ML estimates for known or invented materials (not calculations):

La3ZrTa4N8 (space group Pmn21) was studied in ML-r2SCAN, where its formation energy from the elements equals -1.53 eV/atom.
Within ML-r2SCAN, ordered Na1.5Li0.5MgF4 (space group C2/m, no. 12) is found to have a formation energy from the elements of -3.37 eV/atom.